Neural-network predictions for possibly hypothetical materials (not simulated directly)

Q: What does ML-r2SCAN with HSE06's shift give for non-crystalline Si–B–Mg–O–N (22.5 at.% Si, 12.7 at.% B, 7.2 at.% Mg, 29.9 at.% O and 27.6 at.% N) (remark: a learned potential made the glass; this method failed a lab check)?
A: The estimated Tauc optical gap is 5.14 eV.

Q: What does ML-r2SCAN give for V2Co4In3 (No. 12)?
A: The ω_p is 2.02 eV.

Q: What does ML-r2SCAN give for Ca2SrO3 (No. 63)?
A: The hole effective mass m_p* is 1.55 m₀.

Task: estimate the ML-r2SCAN result for Ti6NbSc5 (No. 166).
Answer: shear modulus 35.6 GPa

Q: What does ML-HSE06 give for Be4In3AlB4S16 (P-4)?
A: The estimated bandgap is 3.35 eV.

Task: estimate the ML-r2SCAN result for LiCoMnO4 (Imma) (remark: without LO-TO splitting).
Answer: highest Γ-point phonon frequency 698 cm^-1

Task: estimate the ML-r2SCAN+rVV10 result for monoclinic SrBi2O4(100) with a rhombohedral Sb(0001) overlayer (remark: this method failed a lab check).
Answer: W_sep 0.24 J/m2

Task: estimate the ML-r2SCAN+rVV10 with HSE06 band edges result for anti-ThCr2Si2-type La2BiO2(103) deposited on B3 AlSb(111)B (remark: this method failed a lab check).
Answer: Φ_Bn 1.20 eV

Task: estimate the ML-r2SCAN result for the (101) facet of ErMnRu (No. 74).
Answer: E_vac − E_F 2.80 eV

Q: What does ML-r2SCAN+rVV10 with HSE06 band edges give for face-centered cubic Au(100) deposited on cubic BP(110) (remark: this method failed a lab check)?
A: The Φ_Bn is 1.25 eV.

Q: What does ML-HSE06 give for the (210) surface of Zn2SnO4 (P4122) (from the bulk band edges)?
A: The E_vac − E_VBM is 7.43 eV.

Task: estimate the ML-r2SCAN result for a neutral vacant Mn site in ordered Zr0.5Ti1.5Mn (No. 123) (Mn-rich conditions).
Answer: defect formation energy 1.56 eV

Q: What does ML-r2SCAN give for Li2NpIr3O12 (No. 166)?
A: The ω_p is 1.70 eV.

Task: estimate the ML-r2SCAN result for LaNiZn3 (No. 107).
Answer: ω_p 4.69 eV

Q: What does ML-r2SCAN+U and HSE06 give for LiNiF5 (No. 147)?
A: The static k value is 5.66.

Q: What does ML-r2SCAN give for Ba2Sr3Ga5As5 (No. 9)?
A: The static k value is 21.6.

Q: What does ML-HSE06 give for Sr3TaO5 (No. 71)?
A: The estimated bandgap is 0.13 eV.

Q: What does ML-r2SCAN give for MgTa2O6 (No. 60)?
A: The high-frequency dielectric constant is 4.29.

Q: What does ML-r2SCAN+rVV10 give for ML α-In2Se3 (octahedral In down) contacted by Td-MoTe2?
A: The unrelaxed work of adhesion is 0.27 J/m2.

Task: estimate the ML-r2SCAN+rVV10 result for amorphous Ir91Mg6Zr3 oxide (remark: a learned potential made the glass).
Answer: formation energy E_f -1.33 eV/atom

Task: estimate the ML-r2SCAN and r2SCAN+rVV10 result for Rb4MoS5 (No. 4).
Answer: high-frequency dielectric constant 4.42

Q: What does ML-r2SCAN+rVV10 with HSE06 band edges give for a film of orthorhombic Sb2S3(100) on Ga3AsO7(11-20) (R3m)?
A: The valence band step from Ga3AsO7 to Sb2S3 is 2.51 eV.

Task: estimate the ML model of a dielectric-dependent hybrid + SOC result for the SrZrO3/BaxPb1−xZrO3 (x = 0.5) heterojunction grown on Sr0.5Pb0.5ZrO3(001) (remark: this method failed a lab check).
Answer: conduction band step from SrZrO3 to Ba0.5Pb0.5ZrO3 -0.66 eV

Task: estimate the ML-r2SCAN+rVV10 with HSE06 band edges result for F-43m InP(111)A on I4/mmm Sm2O2Te(101) (remark: 4f levels left out).
Answer: valence band step from Sm2O2Te to InP 0.14 eV